Approximate values from a learned model:

ML-DFT-r2SCAN gives the (010) surface of Ag2ZnSiSe4 in Pc (from the bulk band edges) an electron affinity (EA) of 4.4 eV.